# Machine-learning estimates for materials that may not exist (not simulated directly)

1. Zr3Cu4Ge2 (P-62m), Cu_Ge + Ge_Cu antisite pair, charge: 0: ML-r2SCAN energy to exchange two nearby atoms 1.13 eV
2. Ca2Au4In3Sn (P-4m2), Sn_In + In_Sn antisite pair, charge: 0: ML-r2SCAN energy to exchange two nearby atoms -0.14 eV
3. Sr2Zn3AgGe4 (P-4m2), Ag and Ge on each other's sites, charge: 0: ML-r2SCAN energy to exchange two nearby atoms -0.03 eV
4. Mg15Cr (P-6m2), Cr_Mg + Mg_Cr antisite pair, charge: 0: ML-r2SCAN energy to exchange two nearby atoms -0.03 eV
5. TlC3ON3 (C2/c), one nitrogen and one thallium atom with their lattice sites swapped, charge: 0: ML-r2SCAN energy to exchange two nearby atoms 2.89 eV
6. Rh3Tl (Pnma), Tl_Rh + Rh_Tl antisite pair, charge: 0: ML-r2SCAN energy to exchange two nearby atoms 1.10 eV
7. Mn4AgB4AuC4 (I-4m2), Mn and Ag on each other's sites, charge: 0: ML-r2SCAN energy to exchange two nearby atoms 0.62 eV
8. SnHf2O6 (C2/c), Sn_Hf + Hf_Sn antisite pair, charge: 0: ML-r2SCAN energy to exchange two nearby atoms 0.72 eV
9. CaAg2In (Fm-3m), Ag and In on each other's sites, charge: 0: ML-r2SCAN energy to exchange two nearby atoms 0.43 eV
10. Ba2PdPb (P2_1/m), Pb_Ba + Ba_Pb antisite pair, charge: 0: ML-r2SCAN energy to exchange two nearby atoms 2.56 eV
11. TiSi2 (titanium disilicide) (I4/mmm), Si_Ti + Ti_Si antisite pair, charge: 0: ML-r2SCAN energy to exchange two nearby atoms 3.70 eV
12. NdSbTe (P4/nmm), Sb_Te + Te_Sb antisite pair, charge: 0: ML-r²SCAN+rVV10 energy to exchange two nearby atoms 1.48 eV